ML estimates for materials that may not exist (not simulated directly):

Formula & Symmetry & Method & Polaron binding energy E$_{pol}$ (electron) [meV] \\
\hline
MgMnSe$_2$ & R3m, No. 160 & ML-r2SCAN+rVV10 and r2SCAN & 42 \\
YBiSb$_2$O$_7$ & C2, No. 5 & ML-r2SCAN & 167 \\
C$_6$H$_{15}$ClAs$_3$NaO$_3$ & P31c, No. 159 & ML-r2SCAN+rVV10 and r2SCAN & 92 \\
ZnAs$_2$ & P4$_1$2$_1$2, No. 92 & ML-r2SCAN+rVV10 and r2SCAN & 1 \\